Surrogate-model predictions

With ML-predicted r²SCAN+rVV10, we obtain for a film of Pt(111) on TbN(100) (remark: this method failed a lab check: work of separation) a work of separation of 2.72 J/m². With ML-predicted r²SCAN+rVV10, we obtain for a film of Ta6S(001) on Co2MnSn(110) a work of separation of 4.4 J/m². Calculations on Sb(0001) deposited on YB-terminated YB2(11−21) with ML-predicted r²SCAN+rVV10 (remark: this method has passed no lab check, and failed one on pairs that react) yield a work of separation of 0.91 J/m². With ML-predicted r²SCAN+rVV10, we obtain for a film of MnPd(110) on Cu3TaS4(110) (remark: this method failed a lab check: work of separation) a work of separation of 1.29 J/m².